Throughout this document, values are a machine-learned model's estimates of what the named functional would produce, not calculations or measurements. Some random noise has been added.

Our surrogate r2SCAN+rVV10 estimate of the relaxed separation energy per unit area for Al(111) deposited over 0.11 ML of C on Nb-ended NbB2(0001) (aluminium diboride structure) (remark: this method has passed no lab check, and failed one on pairs that react) is 4.3 J/m2.
In the surrogate r2SCAN+rVV10 description of the CuZn(110)/Sr2TiO4(001) (K2NiF4 structure) boundary decorated with S impurities at 4.4e14 cm⁻² (remark: this method failed a lab check: a work of adhesion's change between two substrates), the work of adhesion (energy per area to part the interface into relaxed surfaces, leaving the impurity where the energy is lower) is about 0.6 J/m².
Question: For an interface holding 2.9 atoms of C per square nanometre between Fe(110) and Pt-ended delafossite-type PtCoO2(0001) (remark: not checked against measurements), what is the work of separation after relaxation in surrogate r2SCAN? Answer: 4.9 J/m2.
The relaxed work of separation obtained with surrogate r2SCAN for Sc(0001)/VB(111) (CrB structure) with B at a dose of 6.9e14 cm^-2 between film and substrate (remark: not checked against measurements) is 3.9 J/m².
As for a film of Cu(001) on rock salt-type ZrC(110) with B at 10.2 atoms per nm² at the interface (remark: not checked against measurements), the work of adhesion (energy per area to part the interface into relaxed surfaces, leaving the impurity where the energy is lower) with surrogate r2SCAN comes out at 2.3 J/m2.
For Sr(001) in contact with SnO(001) (litharge structure) across an interface containing an amount of S equivalent to 1/2 ML (remark: not checked against measurements), the surrogate r2SCAN work of separation (relaxed, with the impurity staying on whichever surface gives the lower energy) is about 0.5 J/m².
We consider Rh(111) in contact with fluorite-type ThO2(111) across an interface containing an amount of S equivalent to 3/4 ML (remark: not checked against measurements), for which the surrogate r2SCAN work of separation (relaxed separated slabs minus the joined interface, per unit area, with the impurity on its preferred side) is about 0.2 J/m2.
The surrogate r2SCAN value of the work of adhesion (energy per area to part the interface into relaxed surfaces, leaving the impurity where the energy is lower) for W(110) deposited over 4.8e14 atoms/cm² of S on Nb2O5(110) (B-type pentoxide structure) (remark: not checked against measurements) is about 0.4 J/m².
Within surrogate r2SCAN+rVV10, the work of separation for Rh(111) deposited over a sheet density of 7.2e14 H atoms per cm² on MgO(110) (rock salt structure) (remark: this method failed a lab check: a work of adhesion's change between two substrates) comes to about 1.5 J/m2.
When the Ni(111)/ZrO2(001) (tetragonal zirconia structure) stack with 5.2e14 atoms/cm² of Mn between the layers (remark: not checked against measurements) is treated with surrogate r2SCAN, the relaxed separation work (lower of the values for leaving the impurity on the film or on the substrate) is 1.3 J/m2.
In the case of the Ta(110)/TiN(110) (rock salt structure) junction incorporating O at 12.4 atoms per nm² (remark: this method has passed no lab check, and failed one on pairs that react), the separation energy per unit area (after relaxation, impurity kept on the side that minimizes the energy) from surrogate r2SCAN+rVV10 is 2.2 J/m2.
The value we adopt for the surrogate r2SCAN+rVV10 relaxed interfacial work of separation of the W(110)/rock salt-type TiC(110) interface after the addition of F at a coverage of 0.23 ML (remark: this method has passed no lab check, and failed one on pairs that react) is 2.90 J/m2.
Method: surrogate r2SCAN+rVV10; property: work of separation after relaxation; structure: an interface holding 4.2 atoms/nm² of S between Pt(111) and O-ended delafossite-type PtCoO2(0001) (remark: this method has passed no lab check, and failed one on pairs that react); value: 0.3 J/m2.
Estimated work of separation for the Ba(110)/Ta2Si(112) (CuAl2 structure) stack with S at 9.5 atoms per nm² between the layers (remark: this method has passed no lab check, and failed one on pairs that react) (surrogate r2SCAN+rVV10): 1.3 J/m2.
For Sn(100)/Pd2Si(11-21) (Fe2P structure) with C at 2/3 monolayer coverage between film and substrate (remark: not checked against measurements), surrogate r2SCAN gives the interfacial work of separation (both surfaces relaxed, impurity retained by the one that binds it more strongly) as 1.1 J/m2.
